Estimated by a model fitted to DFT

When Ni(111) on TiAl-ended Ti3AlN(001) (antiperovskite structure) is calculated with ML-r2SCAN+rVV10 (remark: this method has passed no lab check, and failed one on pairs that react), the work of separation is 4.18 J/m2. When Ir(111) on PtSi(210) (MnP structure) is calculated with ML-r2SCAN+rVV10 (remark: this method has passed no lab check, and failed one on pairs that react), the work of separation is 3.61 J/m2. When P-42m AgIn5Se8(001) on R-3m CuAlO2(01-12) is calculated with ML-r2SCAN+rVV10, the work of separation is 0.46 J/m2. When Pm-3m ScRh3(100) on P63/mmc Os(10-10) is calculated with ML-r2SCAN+rVV10, the work of separation is 5.64 J/m2. When Ba(110) on YB2(10−11) (aluminium diboride structure) is calculated with ML-r2SCAN+rVV10 (remark: this method has passed no lab check, and failed one on pairs that react), the work of separation is 1.41 J/m2. When tetragonal CdAs2(100) with a hexagonal BaAgP(0001) overlayer is calculated with ML-r2SCAN+rVV10, the work of separation is 1.61 J/m2. When cubic NaCl(100) with a tetragonal InGaSb2(001) [zincblende (100)] overlayer is calculated with ML-r2SCAN+rVV10, the work of separation is 0.24 J/m2. We ran ML-r2SCAN+rVV10 on Sr(111) in contact with NbSi2(0001) (remark: this method has passed no lab check, and failed one on pairs that react) and found that its work of separation is 1.86 J/m2. When cubic ZrB12(111) with a cubic K(110) overlayer is calculated with ML-r2SCAN+rVV10, the work of separation is 1.73 J/m2. When cubic Nb(100) with a hexagonal PtSn(10-11) overlayer is calculated with ML-r2SCAN+rVV10, the work of separation is 4.01 J/m2. We ran ML-r2SCAN+rVV10 on Fm-3m Co2MnGe(110) on Pnma SrZnO2(100) (remark: this method failed a lab check: work of separation) and found that its work of separation is 1.32 J/m2. We ran ML-r2SCAN+rVV10 on cubic Mo(100) with a hexagonal YSi2(10-10) overlayer and found that its work of separation is 4.53 J/m2. When rhombohedral Ba3Nb2O8(01-12) with a cubic Al(111) overlayer is calculated with ML-r2SCAN+rVV10 (remark: this method failed a lab check: work of separation), the work of separation is 0.66 J/m2. We ran ML-r2SCAN+rVV10 on R-3m Sr3V2O8(01-12) on P4/nmm BiOF(001) and found that its work of separation is 0.61 J/m2. When trigonal Hf2N2S(01-11) with a trigonal Pr2O2S(0001) overlayer is calculated with ML-r2SCAN+rVV10, the work of separation is 1.15 J/m2. We ran ML-r2SCAN+rVV10 on cubic ZrO2(110) with a hexagonal Tc(10-11) overlayer (remark: this method failed a lab check: work of separation) and found that its work of separation is 1.87 J/m2. We ran ML-r2SCAN+rVV10 on orthorhombic SrHfO3(001) with a cubic Ge(110) overlayer and found that its work of separation is 1.41 J/m2. We ran ML-r2SCAN+rVV10 on trigonal Se(10-10) with an orthorhombic Co2Si(101) overlayer (remark: this method failed a lab check: work of separation) and found that its work of separation is 2.53 J/m2. When cubic VIr3(100) with a cubic NbRh3(110) overlayer is calculated with ML-r2SCAN+rVV10, the work of separation is 5.51 J/m2. We ran ML-r2SCAN+rVV10 on cubic Cs2ZrCl6(110) with a cubic ZnTe(110) overlayer and found that its work of separation is 0.14 J/m2. We ran ML-r2SCAN+rVV10 on tetragonal NbP(103) with a tetragonal WSi2(001) overlayer and found that its work of separation is 2.55 J/m2. When Fd-3m TiW(111) [bcc (111)] on Fm-3m Ir(110) is calculated with ML-r2SCAN+rVV10, the work of separation is 7.27 J/m2. When orthorhombic Ru2Si(001) with an orthorhombic Pd3Te2(110) overlayer is calculated with ML-r2SCAN+rVV10, the work of separation is 2.74 J/m2. When orthorhombic HfSi2(021) with a cubic SrHg(110) overlayer is calculated with ML-r2SCAN+rVV10, the work of separation is 1.73 J/m2.